Estimated by a model fitted to DFT

crystal; theory; remark; work of separation W_sep [J m⁻²]
OsP2(010) with a Se(10-10) overlayer; surrogate r2SCAN+rVV10; -; 1.21
SrS(100) with a XeF2(101) overlayer; surrogate r2SCAN+rVV10; -; 0.65
BaZrN2(001) with a RhTe(10-10) overlayer; surrogate r2SCAN+rVV10; this method failed a lab check: work of separation; 0.64
Rh2P(111) with a Ti3AlC2(0001) overlayer; surrogate r2SCAN+rVV10; -; 4.4